Estimated by a model fitted to DFT

Pnma Cr3C(011) on P63mc GaN(11-20) was studied in ML-r2SCAN+rVV10 (remark: this method failed a lab check: work of separation), where its work of separation W_sep equals 3.38 J m⁻².
Within ML-r2SCAN+rVV10, face-centered cubic platinum(100)/orthorhombic perovskite barium titanate (100) (remark: this method failed a lab check: work of separation) is found to have a work of separation W_sep of 2.14 J m⁻².
cubic LaRu2(100)/CrB-type nickel monoboride (110) was studied in ML-r2SCAN+rVV10, where its work of separation W_sep equals 3.96 J m⁻².
Within ML-r2SCAN+rVV10, ζ-Fe2N-type ditungsten carbide (010)/tetragonal Mo5Ge3(110) is found to have a work of separation W_sep of 5.13 J m⁻².
orthorhombic nickel germanide (101)/AlB2-type ThNi2(0001) was studied in ML-r2SCAN+rVV10, where its work of separation W_sep equals 3.82 J m⁻².
cubic lead sulfide (100)/β-BiF3(100) was studied in ML-r2SCAN+rVV10, where its work of separation W_sep equals 0.5 J m⁻².
monoclinic Nb2Se(100)/tetragonal InGaP2(100) [zincblende (110)] was studied in ML-r2SCAN+rVV10 (remark: this method failed a lab check: work of separation), where its work of separation W_sep equals 1.26 J m⁻².
Within ML-r2SCAN+rVV10, Pm-3m SrTl(110) on I-42d AgInS2(110) (remark: this method failed a lab check: work of separation) is found to have a work of separation W_sep of 1.47 J m⁻².
Within ML-r2SCAN+rVV10, cubic titanium nitride (100)/tetragonal InGaAs2(100) [zincblende (110)] (remark: this method failed a lab check: work of separation) is found to have a work of separation W_sep of 0.8 J m⁻².
hexagonal ruthenium(0001)/hexagonal BaAg5(10-10) was studied in ML-r2SCAN+rVV10, where its work of separation W_sep equals 2.55 J m⁻².
Within ML-r2SCAN+rVV10, I4/mcm Hf2Ge(101) on I-42d AgAlS2(110) (remark: this method failed a lab check: work of separation) is found to have a work of separation W_sep of 1.85 J m⁻².
P4mm BaTiO3(100) on Pmn21 Te2SO7(010) was studied in ML-r2SCAN+rVV10, where its work of separation W_sep equals 0.26 J m⁻².